Task: estimate the ML model of the study of adsorption in HSE06 (starting from r2SCAN's structures) result for the (11-21) surface of Ce2ZnAs (P-62m).
Answer: energy of oxygen adsorption with the Heyd–Scuseria–Ernzerhof (HSE06) functional -2.92 eV

Q: What does ML-r2SCAN+rVV10 with HSE06 band edges give for MgAl₂Se₄ (0001) on an indium monosulfide (101) substrate?
A: The valence-band edge of MgAl₂Se₄ above that of InS is -0.10 eV.

Task: estimate the ML-r²SCAN result for hafnium aluminum nitride (Hf₂AlN₂) (C2/m, no. 12).
Answer: ρ(300 K) 33.1 μΩ·cm

Q: What does ML-r2SCAN+rVV10 with HSE06 band edges give for interstitial Li in Te (tellurium) (R3̄, no. 148) (remark: further charges may be stable)?
A: The (+1/0) defect level above the top of the valence band is 0.85 eV.

Q: What does ML-r²SCAN give for a neutral Eu vacancy in europium germanide (EuGe) (Cmcm, no. 63) (at the Eu-rich extreme)?
A: The E_f is 2.46 eV.

Q: What does ML-r2SCAN+rVV10 give for amorphous Ta62Y25Zr13 oxynitride with 29% N (remark: a learned potential made the glass)?
A: The Young's modulus is 125 GPa.

Task: estimate the ML-HSE06 + SOC result for the gallium arsenide/Al₀.₉₃₇₅Ga₀.₀₆₂₅As₀.₈₇₅Sb₀.₁₂₅ interface, coherently strained to (110)-oriented GaAs (remark: this method failed a lab check).
Answer: conduction-band edge of Al₀.₉₃₇₅Ga₀.₀₆₂₅As₀.₈₇₅Sb₀.₁₂₅ above that of GaAs 0.03 eV

Q: What does ML-r²SCAN give for S₂Sc₂Te (Fdd2, no. 43)?
A: The shear modulus G is 32.3 GPa.

Q: What does ML-r²SCAN give for Ac2HPO2 (Pbcm) (at 300 K)?
A: The lattice thermal conductivity without isotope scattering is 4.6 W/m·K.

Task: estimate the ML-r²SCAN result for the Ti₃Au/gallium nitride (0001) interface.
Answer: interface energy -0.65 J m⁻²

Task: estimate the ML-r2SCAN+U result for NH4V(HPO3)2 (Cmc21).
Answer: E_form -1.57 eV/atom

Q: What does ML-r²SCAN give for Li2Zn2AsP (P4/nmm)?
A: The predicted electronic band gap is 1.17 eV.